According to ML-HSE, TlGdS2 (R-3m) has an optical dielectric constant of 6.55.

At the ML-r2SCAN+rVV10 with HSE06 band edges level, SnO monolayer contacted by Nb₂CS₂ (remark: this method failed a lab check) shows an n-SBH of 3.14 eV.

According to ML-r2SCAN+rVV10, Cs₂RbCa₂TlCl₁₀ (P1̄) has a hole effective mass of 9.9 m_0.

According to ML-r²SCAN, AlGaN₂(101̄0) with a ZrSi overlayer has an interfacial energy of 1.11 J/m².

According to ML-r²SCAN, Ba₂Sr₆IrAu (Fm3̄m) has an ωp of 2.36 eV.

At the ML-r2SCAN on a learned potential's paths level, vacancy-mediated O self-diffusion in Ta₂O₅ (C2/c) (ion charge: -2, path: the easiest) shows a diffusion energy barrier of 1.32 eV.

According to ML-r2SCAN+rVV10, MgZnTe₂ (Cm) has a hole effective mass of 0.68 m_0.

At the ML-r2SCAN+rVV10 with HSE06 band edges level, Ag(111) on top of Sr₄As₂O(101) (remark: this method failed a lab check) shows an n-SBH of 0.75 eV.

At the ML-LDA level, Cu₂₄Al₇As (Pm3̄m) shows a formation energy per atom of -0.19 eV atom⁻¹.

At the ML-r²SCAN level, Sr2InSi6 (Immm) shows an ωp of 4.05 eV.

According to ML-HSE, Sr₃EuBr₈ (I4/mmm) has a predicted VBM–CBM gap of 3.62 eV.

According to ML-r2SCAN on a learned potential's paths, interstitial Cr (Crᵢ) diffusion in TiTaVCr₃ (R3m) (path: the easiest) has a diffusion energy barrier of 0.50 eV.

According to ML-r2SCAN+rVV10, the (011) facet of AlCrS₃ (Pnma) has a surface energy σ of 0.58 J/m².

At the ML-r2SCAN+D3 level, amorphous As₀.₁₃Sb₀.₁₃Se₀.₇₄ (remark: a learned potential made the glass) shows a ΔE_form of -0.01 eV atom⁻¹.

According to ML-r2SCAN+rVV10, C₁₆H₁₀CuN₁₂ (P1̄) has a formation energy per atom of 0.18 eV atom⁻¹.

At the ML-r2SCAN+rVV10 level, MgI₂(0001) on top of LiF(100) (remark: this method failed a lab check) shows a work of separation (WoS) of 0.18 J/m².